crystal & symmetry & case & functional & remark & result \\
\hline
Fd-3m LaMg2(100) on Pnma SrCO3(100) & - & - & ML-r2SCAN+rVV10 with HSE06 band edges & this method failed a lab check & n-type SBH 1.35 eV \\
RhPdCuSb(211) surface & F$\bar{4}$3m, no. 216 & - & ML-r²SCAN & - & vacuum work function 4.64 eV \\
Cd$_2$Si(P$_2$O$_7$)$_2$ & C2/c, no. 15 & $\mathrm{Mg_{Cd}}$ center & ML-HSE06 & further charges may be stable & acceptor ionization energy (0/-) 5.42 eV \\
TbFe2SiU & Cmcm & (112) surface plane & ML-RPBE & - & RPBE ΔE$_{ads}$(*N) -1.81 eV \\
V$_3$Si(100)/Ba$_2$ZrO$_4$(001) & - & - & ML-r2SCAN+rVV10 with HSE06 band edges & this method failed a lab check & n-type SBH 0.53 eV \\
Lu$_2$Pd$_2$Ge(201) surface & P4/mbm, no. 127 & - & ML-r²SCAN & - & surface energy per unit area 1.21 J m⁻² \\
MgCa$_3$ & Pm$\bar{3}$m, no. 221 & - & ML-r²SCAN & - & estimated bandgap 0.00 eV \\
V(110)/BiOI monolayer contact & - & - & ML-r2SCAN+rVV10 with HSE06 band edges & this method failed a lab check & n-type SBH -0.63 eV \\
glassy Hf$_{0.79}$Ca$_{0.12}$Si$_{0.09}$O$_{1.88}$ & - & - & ML-r2SCAN+rVV10 & a learned potential made the glass & Young's modulus 130 GPa \\
Ta$_2$Se/GaSe monolayer contact & - & - & ML-r2SCAN+rVV10 with HSE06 band edges & this method failed a lab check & n-type SBH 0.50 eV \\
MoTaB$_2$(013) surface & Amm2, no. 38 & - & ML-r²SCAN & - & surface energy per unit area 3.23 J m⁻² \\
Cu$_6$AlSi & P$\bar{6}$m2, no. 187 & - & ML-r2SCAN, quasi-harmonic to first order & - & α$_V$/3 at 300 K (r2SCAN) 16.4 ×10⁻⁶ K⁻¹ \\
CH$_6$YI$_3$N$_3$ & P2$_1$/c, no. 14 & - & ML-r2SCAN+rVV10 & - & CBM effective mass 5.0 m0 \\
α-Ga$_2$O$_3$(0001)–NbGa$_3$ interface & - & - & ML-r2SCAN with HSE06 band edges & this method failed a lab check & n-type SBH 0.96 eV \\
Ca$_5$Pd$_2$ & R$\bar{3}$m, no. 166 & - & ML-r²SCAN & - & formation energy from the elements -0.42 eV atom⁻¹ \\
P63/mmc Na3P(0001) on P63/mmc GaS(0001) & - & - & ML-r2SCAN+rVV10 with HSE06 band edges & - & band offset VBM(Na$_3$P) − VBM(GaS) 1.89 eV \\
CaMg$_2$Sb$_2$(0001) on top of YOF(0001) & - & - & ML-r2SCAN+rVV10 with HSE06 band edges & - & band offset VBM(CaMg$_2$Sb$_2$) − VBM(YOF) 4.97 eV \\
melt-quenched amorphous Ta$_{0.68}$Mo$_{0.15}$B$_{0.17}$ & - & - & ML-r²SCAN & a learned potential made the glass & ρ 14.60 g cm⁻³ \\
ordered In$_{0.5}$Al$_{0.5}$P & I$\bar{4}$2d, no. 122 & $\mathrm{Si_{Al}}$ center & ML-r2SCAN with HSE06 band edges & further charges may be stable & (+/0) thermodynamic transition level above the valence band edge 2.32 eV \\
Mg(0001) on AlF3(01−12) (rhombohedral trifluoride structure) & - & - & ML-r2SCAN+rVV10 with HSE06 band edges & - & n-type SBH 1.95 eV \\
In$_9$Ga$_{15}$Si$_3$As$_2$S$_{30}$(201) surface & Pmc2$_1$, no. 26 & - & ML-r2SCAN+rVV10 & - & surface energy per unit area 0.55 J m⁻² \\
Rb$_3$Sc$_3$PoSe$_5$ & Cm, no. 8 & $\mathrm{Vac_{Se}}$[0] center, Se-rich & ML-r²SCAN & - & E$_{form}$ 4.45 eV \\
Si$_{0.25}$Ge$_{0.71875}$Sn$_{0.03125}$/Si$_{1-x}$Ge$_x$ (x = 0.53125), coherently strained to (110)-oriented Si$_{0.5}$Ge$_{0.5}$ & - & - & ML-HSE06 + spin-orbit coupling & this method failed a lab check & band offset CBM(Si$_{0.46875}$Ge$_{0.53125}$) − CBM(Si$_{0.25}$Ge$_{0.71875}$Sn$_{0.03125}$) -0.02 eV \\
CaEuTi2N4 & Pmm2 & single Ti ↔ Eu site swap, charge: 0 & ML-r²SCAN & - & formation energy of a close antisite pair 2.67 eV \\